# Learned estimates of DFT results for materials that may not exist

crystal, symmetry, functional, E_form [eV per atom]
DyRuSiB, P212121, ML-DFT (r2SCAN), -0.78